Output of a DFT surrogate for materials that may not exist:

Calculations on Si-doped TiO₂ glass (15 cation % Si) with ML-r²SCAN+rVV10 (remark: a learned potential made the glass) yield a ΔE_form of -3.23 eV atom⁻¹. With ML-r²SCAN+rVV10, we obtain for PLaON glass (33.7 at.% P, 2.9 at.% La, 12.7 at.% O and 50.7 at.% N) (remark: a learned potential made the glass) a ΔE_form of -1.20 eV atom⁻¹. Calculations on glassy Ta-Si-Zr (39 at.% Si and 12 at.% Zr, balance Ta) with ML-r2SCAN (remark: a learned potential made the glass) yield a ΔE_form of -0.38 eV atom⁻¹. With ML-r²SCAN+rVV10, we obtain for W-B glass (49 at.% B, balance W, mass density 2.189 g cm⁻³) (remark: a learned potential made the glass) a ΔE_form of 0.08 eV atom⁻¹. With ML-r²SCAN+rVV10, we obtain for amorphous Si69Ta20Co11 oxynitride with 48% N (remark: a learned potential made the glass) a ΔE_form of -1.92 eV atom⁻¹. Calculations on glassy Ni-Ti-B (33 at.% Ti and 13 at.% B, balance Ni) with ML-r2SCAN (remark: a learned potential made the glass) yield a ΔE_form of -0.33 eV atom⁻¹. With ML-r²SCAN+rVV10, we obtain for Si-Hf-O glass (cation ratio Si:Hf = 73:27) (remark: a learned potential made the glass) a ΔE_form of -3.13 eV atom⁻¹. With ML-r²SCAN+rVV10, we obtain for AlSiYBON glass (18.5 at.% Al, 16.9 at.% Si, 2.4 at.% Y, 2.4 at.% B, 41.9 at.% O and 17.9 at.% N) (remark: a learned potential made the glass) a ΔE_form of -2.48 eV atom⁻¹. Calculations on W-H glass (12 at.% H, balance W, mass density 2.854 g cm⁻³) with ML-r²SCAN+rVV10 (remark: a learned potential made the glass) yield a ΔE_form of 0.57 eV atom⁻¹. With ML-r²SCAN+rVV10, we obtain for boron silicon oxide glass (B₀.₅₂Si₀.₄₈O₁.₇₄) (remark: a learned potential made the glass) a ΔE_form of -2.75 eV atom⁻¹. Calculations on Si-C-O glass (40 at.% C and 7 at.% O, balance Si, mass density 2.772 g cm⁻³) with ML-r²SCAN+rVV10 (remark: a learned potential made the glass) yield a ΔE_form of -0.10 eV atom⁻¹. With ML-r²SCAN+rVV10, we obtain for aluminum silicon oxide glass (Al₀.₇₂Si₀.₂₈O₁.₆₄) (remark: a learned potential made the glass) a ΔE_form of -3.12 eV atom⁻¹. Calculations on amorphous Al87Si13 oxynitride with 50% N with ML-r²SCAN+rVV10 (remark: a learned potential made the glass) yield a ΔE_form of -2.20 eV atom⁻¹. With ML-r²SCAN+rVV10, we obtain for Si₀.₃₅₄C₀.₁₆₅N₀.₄₈₁:H glass (21 at.% H, mass density 2.019 g cm⁻³) (remark: a learned potential made the glass) a ΔE_form of -0.57 eV atom⁻¹. Calculations on silicon potassium zirconium oxide glass (Si₀.₇₃K₀.₂₃Zr₀.₀₄O₁.₆₅₅) with ML-r²SCAN+rVV10 (remark: a learned potential made the glass) yield a ΔE_form of -2.92 eV atom⁻¹. Calculations on tantalum germanium tungsten oxide glass (Ta₀.₄₃Ge₀.₃₈W₀.₁₉O₂.₄₀₅) with ML-r²SCAN+rVV10 (remark: a learned potential made the glass) yield a ΔE_form of -2.39 eV atom⁻¹. With ML-r2SCAN, we obtain for glassy Ti-Nb (19 at.% Nb, balance Ti) (remark: a learned potential made the glass) a ΔE_form of 0.14 eV atom⁻¹. With ML-r²SCAN+rVV10, we obtain for glassy Au-Al (44 at.% Al, balance Au, mass density 2.583 g cm⁻³) (remark: a learned potential made the glass) a ΔE_form of -0.37 eV atom⁻¹. Calculations on AsSe₅S₄ glass with ML-r²SCAN+rVV10 (remark: a learned potential made the glass) yield a ΔE_form of 0.08 eV atom⁻¹. With ML-r²SCAN+rVV10, we obtain for yttrium zirconium titanium silicon oxide glass (Y₀.₄₁Zr₀.₂₉Ti₀.₁₉Si₀.₁₁O₁.₇₉₅) (remark: a learned potential made the glass) a ΔE_form of -3.63 eV atom⁻¹. With ML-r²SCAN+rVV10, we obtain for AlLiON glass (33.1 at.% Al, 19.4 at.% Li, 23.7 at.% O and 23.7 at.% N) (remark: a learned potential made the glass) a ΔE_form of -2.08 eV atom⁻¹. Calculations on zirconium scandium oxide glass (Zr₀.₉₁Sc₀.₀₉O₁.₉₅₅) with ML-r²SCAN+rVV10 (remark: a learned potential made the glass) yield a ΔE_form of -3.67 eV atom⁻¹. Calculations on amorphous Si27B31C24H18 at 1.835 g/cm³ with ML-r²SCAN+rVV10 (remark: a learned potential made the glass) yield a ΔE_form of 0.26 eV atom⁻¹. With ML-r²SCAN+rVV10, we obtain for amorphous Zr59Si7Te30Se4 (remark: a learned potential made the glass) a ΔE_form of -0.73 eV atom⁻¹.